Task: estimate the ML-r²SCAN+rVV10 result for TiH2 (101) [I4/mmm]/Sr3GeO (100) [Pnma] (remark: this method failed a lab check).
Answer: work of separation 0.7 J/m^2

Task: estimate the ML-r²SCAN+rVV10 result for Pnnm FeP2(101) on F-43m ZrCoBi(110) (remark: this method failed a lab check).
Answer: work of separation 3.0 J/m^2

Task: estimate the ML-r²SCAN+rVV10 result for R-3m LaCuO2(01-12) on Fd-3m Ca2Ta2O7(110) (remark: this method failed a lab check).
Answer: work of separation 1.0 J/m^2

Task: estimate the ML-r²SCAN+rVV10 result for Sr4P2O (001) [I4/mmm]/C (111) [Fd-3m] (remark: this method failed a lab check).
Answer: work of separation 2.2 J/m^2

Q: What does ML-r²SCAN+rVV10 give for LiBr (110) [Fm-3m]/CsPbF3 (110) [Pm-3m] (remark: this method failed a lab check)?
A: The work of separation is 0.5 J/m^2.

Q: What does ML-r²SCAN+rVV10 give for SiO2 (101) [I-42d]/MgSb2O6 (100) [P42/mnm] (remark: this method failed a lab check)?
A: The work of separation is 2.4 J/m^2.

Task: estimate the ML-r²SCAN+rVV10 result for I-43m Li3NbO4(110) on Fm-3m CdO(100) (remark: this method failed a lab check).
Answer: work of separation 0.9 J/m^2

Q: What does ML-r²SCAN+rVV10 give for Au (110) [Fm-3m]/CdSiAs2 (101) [I-42d] (remark: this method failed a lab check)?
A: The work of separation is 1.4 J/m^2.

Task: estimate the ML-r²SCAN+rVV10 result for Ag (111) [Fm-3m]/NaYS2 (0001) [R-3m] (remark: this method failed a lab check).
Answer: work of separation 0.4 J/m^2

Task: estimate the ML-r²SCAN+rVV10 result for YSi (010) [Cmcm]/La2TiO5 (100) [Pnma], lattice match 2 (remark: this method failed a lab check).
Answer: work of separation 1.4 J/m^2

Task: estimate the ML-r²SCAN+rVV10 result for NaCl (100) [Fm-3m]/HfSiO4 (110) [I41/amd] (remark: this method failed a lab check).
Answer: work of separation 0.4 J/m^2

Task: estimate the ML-r²SCAN+rVV10 result for Rh (111) [Fm-3m]/Li2S (111) [Fm-3m] (remark: this method failed a lab check).
Answer: work of separation 0.9 J/m^2

Q: What does ML-r²SCAN+rVV10 give for Fm-3m HfO2(111) on I-42d CuGaTe2(110) (remark: this method failed a lab check)?
A: The work of separation is 0.5 J/m^2.

Q: What does ML-r²SCAN+rVV10 give for Co2Si (001) [Pnma]/ScAl3C3 (0001) [P63/mmc] (remark: this method failed a lab check)?
A: The work of separation is 2.5 J/m^2.

Q: What does ML-r²SCAN+rVV10 give for La2O3 (0001) [P-3m1]/GeSb2Te4 (0001) [R-3m] (remark: this method failed a lab check)?
A: The work of separation is 0.3 J/m^2.

Task: estimate the ML-r²SCAN+rVV10 result for Xe (111) [Fm-3m]/K3OI (100) [Pm-3m] (remark: this method failed a lab check).
Answer: work of separation 0.1 J/m^2

Q: What does ML-r²SCAN+rVV10 give for Nb3Au (110) [Pm-3n]/Si2N2O (110) [Cmc21] (remark: this method failed a lab check)?
A: The work of separation is 3.0 J/m^2.

Task: estimate the ML-r²SCAN+rVV10 result for AgAlTe2 (101) [I-42d]/W5Si3 (100) [I4/mcm], lattice match 4 (remark: this method failed a lab check).
Answer: work of separation 1.6 J/m^2

Q: What does ML-r²SCAN+rVV10 give for P213 RuSi(100) on I-42d CuGaS2(101), fit 2 (remark: this method failed a lab check)?
A: The work of separation is 1.5 J/m^2.

Q: What does ML-r²SCAN+rVV10 give for Bi2O2Se (101) [I4/mmm]/ZnSe (110) [F-43m] (remark: this method failed a lab check)?
A: The work of separation is 0.4 J/m^2.

Task: estimate the ML-r²SCAN+rVV10 result for Zn2SnO4 (100) [Imma] [spinel (110)]/Y2Hf2O7 (110) [Fd-3m] (remark: this method failed a lab check).
Answer: work of separation 1.5 J/m^2

Q: What does ML-r²SCAN+rVV10 give for MgB9N (0001) [R-3m]/In4Sn3O12 (001) [P-1] (remark: this method failed a lab check)?
A: The work of separation is 2.7 J/m^2.

Task: estimate the ML-r²SCAN+rVV10 result for AlInP2 (100) [P-4m2] [zincblende (110)]/CuScS2 (11-20) [P3m1] (remark: this method failed a lab check).
Answer: work of separation 1.1 J/m^2

Q: What does ML-r²SCAN+rVV10 give for NiSi2 (110) [Fm-3m]/BaAu2O4 (112) [I41/a] (remark: this method failed a lab check)?
A: The work of separation is 3.9 J/m^2.